Estimates for ideal, clean interfaces

At the ML-estimated r²SCAN+rVV10 level, orthorhombic Ir₂Si(001) on a rhombohedral LaCuO₃(10-14) substrate shows an ideal work of separation of 3.04 J m-2.
According to ML-estimated r²SCAN+rVV10, cubic HfMo₂(110) on a tetragonal Ti₅Te₄(100) substrate has an ideal work of separation of 2.15 J m-2.
According to ML-estimated r²SCAN+rVV10, trigonal Ti₃O(0001) on an orthorhombic BaSi₂O₅(100) substrate (remark: this method failed a lab check: work of separation) has an ideal work of separation of 0.42 J m-2.
At the ML-estimated r²SCAN+rVV10 level, cubic KI(110) on an orthorhombic BaPbO₃(121) substrate shows an ideal work of separation of 0.43 J m-2.
According to ML-estimated r²SCAN+rVV10, hexagonal Mg(0001) on a cubic GdSb(100) substrate has an ideal work of separation of 1.2 J m-2.
According to ML-estimated r²SCAN+rVV10, I4/mmm MoSi2(001) on P63/mmc Hf(0001) has an ideal work of separation of 4.44 J m-2.
At the ML-estimated r²SCAN+rVV10 level, tetragonal TiAlN₂(001) [rock salt (100)] on a cubic SrTiO₃(100) substrate (remark: this method failed a lab check: work of separation) shows an ideal work of separation of 2.15 J m-2.
According to ML-estimated r²SCAN+rVV10, cubic Co₂MnSn(100) on an orthorhombic CrB(111) substrate has an ideal work of separation of 4.61 J m-2.
At the ML-estimated r²SCAN+rVV10 level, cubic Mo₃Si(100) on an orthorhombic Sr₂SnS₄(010) substrate (remark: this method failed a lab check: work of separation) shows an ideal work of separation of 1.67 J m-2.
At the ML-estimated r²SCAN+rVV10 level, tetragonal ZrSiSe(001) on a monoclinic In₂Ge₂O₇(010) substrate (remark: this method failed a lab check: work of separation) shows an ideal work of separation of 0.51 J m-2.
At the ML-estimated r²SCAN+rVV10 level, hexagonal Ti₃Al(0001) on a rhombohedral Ba₃P₂O₈(0001) substrate (remark: this method failed a lab check: work of separation) shows an ideal work of separation of 0.81 J m-2.
According to ML-estimated r²SCAN+rVV10, cubic RbCaF₃(110) on a cubic CsBr(110) substrate has an ideal work of separation of 0.61 J m-2.
According to ML-estimated r²SCAN+rVV10, cubic Ni(111) on a tetragonal Ba₂SnO₄(001) substrate (remark: this method failed a lab check: work of separation) has an ideal work of separation of 0.56 J m-2.
At the ML-estimated r²SCAN+rVV10 level, Fm-3m Rh(100) on I4/mcm AgAuF4(110) (remark: this method failed a lab check: work of separation) shows an ideal work of separation of 1.37 J m-2.
According to ML-estimated r²SCAN+rVV10, hexagonal Mg(10-10) on a monoclinic BiVO₄(110) substrate (remark: this method failed a lab check: work of separation) has an ideal work of separation of 1.59 J m-2.
According to ML-estimated r²SCAN+rVV10, monoclinic Ni₃Sn₄(001) on a rhombohedral Ba₃Nb₂O₈(01-12) substrate (remark: this method failed a lab check: work of separation) has an ideal work of separation of 0.65 J m-2.